Task: estimate the ML-r²SCAN and HSE06 result for Cs4Rb2Li6HfIr2O12 (P21).
Answer: static ε_r 10